ML-DFT (r2SCAN) predicts that SrY$_{3}$Al$_{12}$In$_{4}$Bi$_{4}$ in P1 has a predicted band gap of 0.00 eV.
ML-DFT (r2SCAN) predicts that ScCoB$_{2}$ in Pnma has a predicted band gap of 0.00 eV.
ML-DFT (r2SCAN) gives MgZr$_{12}$Ti$_{14}$Tl$_{7}$Fe$_{2}$ in Cm a predicted band gap of 0.00 eV.
ML-DFT (r2SCAN) gives Nb6AsSeS6 in Pm a predicted band gap of 0.00 eV.
ML-r2SCAN+rVV10 predicts that C15H19ClO3 in P-1 has a predicted band gap of 3.50 eV.
ML-DFT (r2SCAN) gives Ni$_{3}$Ga$_{7}$ in Im$\bar{3}$m a predicted band gap of 0.00 eV.
ML-DFT (r2SCAN) gives Mn$_{8}$Ir$_{9}$Au$_{5}$In$_{4}$ in P4/mmm a predicted band gap of 0.00 eV.
ML-DFT (r2SCAN) gives BaMgPtSc in P4/nmm a predicted band gap of 0.00 eV.